Machine-learning estimates, not calculations

tetragonal Zr₅Te₄ (110) on top of orthorhombic Ca₂Si (001) by surrogate r2SCAN+rVV10 (remark: this method failed a lab check: work of separation) → work per unit area to separate the interface into two free surfaces 1.33 J/m2
Im-3m Fe(100) on I4/mcm KInTe2(100) by surrogate r2SCAN+rVV10 (remark: this method failed a lab check: work of separation) → work per unit area to separate the interface into two free surfaces 1.51 J/m2
monoclinic HfTe₃ (001) on top of tetragonal SnO₂ (101) by surrogate r2SCAN+rVV10 (remark: this method failed a lab check: work of separation) → work per unit area to separate the interface into two free surfaces 0.45 J/m2
Zr (0001)/B-type pentoxide-structured Ta₂O₅ (110) interface by surrogate r2SCAN+rVV10 (remark: this method failed a lab check: a work of adhesion's change between two substrates) → reversible work per unit area to separate the interface into two free surfaces 2.53 J/m2
cubic Cu (100) on top of hexagonal AlTi₄N₃ (0001) by surrogate r2SCAN+rVV10 → work per unit area to separate the interface into two free surfaces 4.56 J/m2
Pnma CaSnO3(001) on Pnma Sr3SiO(100) by surrogate r2SCAN+rVV10 → work per unit area to separate the interface into two free surfaces 1.6 J/m2
cubic LaMg₃ (110) on top of trigonal MgI₂ (0001) by surrogate r2SCAN+rVV10 (remark: this method failed a lab check: work of separation) → work per unit area to separate the interface into two free surfaces 0.24 J/m2
tetragonal FePt (001) on top of cubic HoTl (100) by surrogate r2SCAN+rVV10 → work per unit area to separate the interface into two free surfaces 4.1 J/m2